Values estimated by a neural network for real and hypothetical materials

pyrochlore gadolinium hafnate / ML-DFT (r2SCAN) / hole effective mass mh*: 1.47 m0
LiNb2PS10 (110) surface (C2/c, monoclinic), from the bulk band edges / ML-r2SCAN+rVV10 / ionization potential: 5.59 eV